Predictions of a model fitted to DFT for known or invented materials

Formula & Symmetry & Method & Absorptive part of the interband relative permittivity at 1 eV \\
\hline
PtIrCa$_4$ & C2/c, No. 15 & ML-r2SCAN meta-GGA & 28 \\
Ru$_2$SSb & P4/mmm, No. 123 & ML-r2SCAN meta-GGA & 12 \\